| crystal | symmetry | case | method | E_mig [eV] |
|---|---|---|---|---|
| kusachiite (bismuth cuprate) | - | migration of the oxygen vacancy, ion charge: -2, path: the easiest | ML-r²SCAN on a learned potential's paths | 0.65 |
| CuNi₅S₄ | C2, No. 5 | migration of the sulfur vacancy, path: the easiest | ML-r²SCAN on a learned potential's paths | 1.35 |
| InAlP₂ | I4̄2d, No. 122 | migration of the aluminum vacancy, ion charge: 3, path: the easiest | ML-HSE06 on a learned potential's paths | 2.05 |
| Mg2V2O7 | C2/m | Mg migration by the vacancy mechanism, charge: 2, path: the easiest | ML-HSE06 on a learned potential's paths | 1.01 |
| Ti₂GaO | P6₃/mmc, No. 194 | diffusion of interstitial oxygen, path: the easiest | ML-r²SCAN on a learned potential's paths | 0.98 |
| CaGa₂Ge₂O₈ | C2/c, No. 15 | migration of the oxygen vacancy, ion charge: -2, path: the easiest | ML-HSE06 on a learned potential's paths | 0.73 |
| TmFe₂Ge₂ | I4/mmm, No. 139 | diffusion of interstitial iron, path: the easiest | ML-r²SCAN on a learned potential's paths | 0.66 |
| Sc₁₆TiPd₇ | I4̄, No. 82 | migration of the scandium vacancy, path: the easiest | ML-r²SCAN on a learned potential's paths | 0.58 |
| ZrTiO4 | I41/amd | Zr migration by the vacancy mechanism, charge: 3, path: the easiest | ML-HSE06 on a learned potential's paths | 2.57 |
| Mg₂Ru₅BiGa₂ | P4/mbm, No. 127 | diffusion of interstitial ruthenium, path: the easiest | ML-r²SCAN on a learned potential's paths | 0.63 |
| Y3LaO6 | Cmc21 | Y migration by the vacancy mechanism, charge: 3, path: the easiest | ML-r²SCAN on a learned potential's paths | 2.13 |
| Sr₆HfO₈ | Fm3̄m, No. 225 | diffusion of interstitial strontium, ion charge: 2, path: the easiest | ML-HSE06 on a learned potential's paths | 2.91 |
| pyrochlore Sc₂Mn₂O₇ | - | migration of the scandium vacancy, ion charge: 3, path: the easiest | ML-HSE06 on a learned potential's paths | 2.08 |
| magnesium sulphite | Pnma, No. 62 | diffusion of interstitial magnesium, ion charge: 2, path: the easiest | ML-r²SCAN on a learned potential's paths | 0.55 |
| LaMg3As3 | Pnma | Mg migration by the interstitial mechanism, charge: 2, path: the easiest | ML-HSE06 on a learned potential's paths | 0.74 |
| NiTi(PO₄)₂ | P1, No. 1 | migration of the oxygen vacancy, ion charge: -2, path: the easiest | ML-HSE06 on a learned potential's paths | 0.89 |